Estimated by a model fitted to DFT

crystal, system, method, activation energy for migration [eV]
zinc-blende CdTe, Be_int^+2, surrogate r2SCAN, 0.68